Estimates, from a fitted model

For each compound: ML-estimated band-gap energy [eV]; ML-estimated static dielectric constant
Tb1.5La0.5O3 4.75, 18.8
CuS3F20 4.43, 3.54
Cu4Mg(SiSe3)2 2.06, 10.0
KPS3 2.82, 8.0
NiSc2Te4 0.26, 23.6
Ba0.9Sr0.1Ag2SnS4 1.77, 12.3
Zn0.22Cd0.78S 2.61, 8.6
Cu0.6Co0.4SeO3 2.76, 9.4
Ba4CrN4Br2 1.42, 12.9
MgSeO3.68F0.32 5.47, 7.2
Ba2SmAlSe5 2.47, 14.6
Ba3(B25N4)2 2.21, 9.2
Hf0.02Zr0.98S2 [P-3m1] 1.80, 30.0
H3Cu5Te4 1.79, 10.6
Ba1.09Sr0.91InReO6 0.81, 18.7
In5C3N 0.89, 23.1
Y0.2Yb1.8CdS4 2.42, 12.4
MnTl2As2O5 2.32, 14.6
Ce0.25La0.75ErS3 1.63, 19.6
Cd0.92Cu0.08Cr2S4 1.58, 10.7
Na2Se0.05Te0.95 2.26, 7.6
K3Li5In6Se13 2.46, 9.4
MgSnP2 1.92, 10.8
Rb2Ca2GaSb3 0.87, 13.4
Mg0.3Mn0.7SiN2 3.72, 11.1
KLaTe2O6 3.79, 12.0
Rb2Li4SnO5 4.50, 9.7
Ge0.26TePb0.74 0.34, 307
NiIn2AgS4 1.35, 12.4
In0.92Ga0.08As 0.48, 15.2
Mn2I2O 3.53, 8.8
GaFeCoO4 1.99, 14.0